Estimates for ideal, clean interfaces

According to ML-predicted r2SCAN+rVV10, C15 YPt2(110) on top of HfO2(010) (Pbca) (remark: this method failed a lab check: work of separation) has a work per unit area to separate the interface into two free surfaces of 2.1 J/m^2.
At the ML-predicted r2SCAN+rVV10 level, Cmcm ScSi(010) on Pm-3m TbMg(110) shows a work per unit area to separate the interface into two free surfaces of 1.8 J/m^2.
According to ML-predicted r2SCAN+rVV10, orthorhombic Ti6Ge5(010) on top of orthorhombic BiVO4(010) (remark: this method failed a lab check: work of separation) has a work per unit area to separate the interface into two free surfaces of 1.5 J/m^2.
According to ML-predicted r2SCAN+rVV10, cubic Nb3Sn(111) on top of trigonal CaI2(0001) (remark: this method failed a lab check: work of separation) has a work per unit area to separate the interface into two free surfaces of 0.5 J/m^2.
At the ML-predicted r2SCAN+rVV10 level, Fe(110) on a TaSi2(11−21) (C40 structure) substrate (remark: this method has passed no lab check, and failed one on pairs that react) shows a reversible work per unit area to separate the interface into two free surfaces of 4.1 J/m^2.
According to ML-predicted r2SCAN+rVV10, Pt(111) on a ThO2(110) (fluorite structure) substrate (remark: this method failed a lab check: a work of adhesion's change between two substrates) has a reversible work per unit area to separate the interface into two free surfaces of 1.3 J/m^2.
At the ML-predicted r2SCAN+rVV10 level, tetragonal InGaSb2(100) [zincblende (110)] on top of tetragonal CuGaS2(110) shows a work per unit area to separate the interface into two free surfaces of 0.5 J/m^2.
At the ML-predicted r2SCAN+rVV10 level, cubic HfB12(100) on top of CrB-type TaB(010) shows a work per unit area to separate the interface into two free surfaces of 5.2 J/m^2.
At the ML-predicted r2SCAN+rVV10 level, rhombohedral PdCoO2(0001) on top of tetragonal AgGaS2(103) (remark: this method failed a lab check: work of separation) shows a work per unit area to separate the interface into two free surfaces of 2.6 J/m^2.
According to ML-predicted r2SCAN+rVV10, orthorhombic PtSi(011) on top of trigonal SrMg2N2(10-11) (remark: this method failed a lab check: work of separation) has a work per unit area to separate the interface into two free surfaces of 2.1 J/m^2.
At the ML-predicted r2SCAN+rVV10 level, orthorhombic Pd3B(110) on top of bcc Ta(110) shows a work per unit area to separate the interface into two free surfaces of 4.3 J/m^2.
At the ML-predicted r2SCAN+rVV10 level, fcc Rh(100) on top of B2 YAg(100) shows a work per unit area to separate the interface into two free surfaces of 4.6 J/m^2.
According to ML-predicted r2SCAN+rVV10, α-MoGe2(101) on top of cubic YZn(100) has a work per unit area to separate the interface into two free surfaces of 3.4 J/m^2.
According to ML-predicted r2SCAN+rVV10, Imma Ca3GeO(110) on Pbam Pb3O4(110) has a work per unit area to separate the interface into two free surfaces of 2.1 J/m^2.
At the ML-predicted r2SCAN+rVV10 level, AuCu3-type TmIn3(110) on top of tetragonal MnAl(201) shows a work per unit area to separate the interface into two free surfaces of 2.2 J/m^2.
At the ML-predicted r2SCAN+rVV10 level, tetragonal WSi2(101) on top of rhombohedral MoB2(10-11) shows a work per unit area to separate the interface into two free surfaces of 4.1 J/m^2.
According to ML-predicted r2SCAN+rVV10, Ce(111) on a TiSi-terminated Ti5Si3(0001) (Mn5Si3 structure) substrate (remark: this method has passed no lab check, and failed one on pairs that react) has a reversible work per unit area to separate the interface into two free surfaces of 2.7 J/m^2.
At the ML-predicted r2SCAN+rVV10 level, tetragonal Fe2B(101) on top of tetragonal MoO2(100) shows a work per unit area to separate the interface into two free surfaces of 1.8 J/m^2.
According to ML-predicted r2SCAN+rVV10, Fm-3m CoSi2(111) on Pm-3m TiIr3(100) has a work per unit area to separate the interface into two free surfaces of 4.7 J/m^2.
According to ML-predicted r2SCAN+rVV10, P-31m Ta2N(10-10) on Fm-3m PbS(110) (remark: this method failed a lab check: work of separation) has a work per unit area to separate the interface into two free surfaces of 2.2 J/m^2.
According to ML-predicted r2SCAN+rVV10, fcc Ag(110) on top of cubic Ta3Al2C(110) has a work per unit area to separate the interface into two free surfaces of 3 J/m^2.
According to ML-predicted r2SCAN+rVV10, Al3Sc(111) on a ReB2(11−20) (rhenium diboride structure) substrate (remark: this method has passed no lab check, and failed one on pairs that react) has a reversible work per unit area to separate the interface into two free surfaces of 3.9 J/m^2.
According to ML-predicted r2SCAN+rVV10, F-43m CdSe(110) on I-42m Cu2CdGeTe4(110) has a work per unit area to separate the interface into two free surfaces of 0.7 J/m^2.
According to ML-predicted r2SCAN+rVV10, hexagonal Mg(10-10) on top of orthorhombic MgB7(001) (remark: this method failed a lab check: work of separation) has a work per unit area to separate the interface into two free surfaces of 2.3 J/m^2.
According to ML-predicted r2SCAN+rVV10, monoclinic NbSe3(001) on top of cubic PtAl(110) has a work per unit area to separate the interface into two free surfaces of 1.3 J/m^2.
At the ML-predicted r2SCAN+rVV10 level, cubic YH2(111) on top of rhombohedral Ca2Pt3O8(0001) (remark: this method failed a lab check: work of separation) shows a work per unit area to separate the interface into two free surfaces of 4.2 J/m^2.
At the ML-predicted r2SCAN+rVV10 level, orthorhombic Cu2SnTe3(010) on top of orthorhombic Cr3C2(101) shows a work per unit area to separate the interface into two free surfaces of 1.9 J/m^2.
At the ML-predicted r2SCAN+rVV10 level, hexagonal BN(0001) on top of cubic Rb2Se(111) shows a work per unit area to separate the interface into two free surfaces of 0.2 J/m^2.
At the ML-predicted r2SCAN+rVV10 level, Al(001) on an AlN(10−10) (wurtzite structure) substrate (remark: this method failed its lab check) shows a reversible work per unit area to separate the interface into two free surfaces of 2.1 J/m^2.
According to ML-predicted r2SCAN+rVV10, P4/mmm NbRu(101) on Pmmn RuB2(100) has a work per unit area to separate the interface into two free surfaces of 5.2 J/m^2.
At the ML-predicted r2SCAN+rVV10 level, β-W(100) on top of hexagonal YB2(10-11) shows a work per unit area to separate the interface into two free surfaces of 4.3 J/m^2.
According to ML-predicted r2SCAN+rVV10, rhombohedral LaAlO3(11-20) on top of rhombohedral MgTiO3(01-12) has a work per unit area to separate the interface into two free surfaces of 1.7 J/m^2.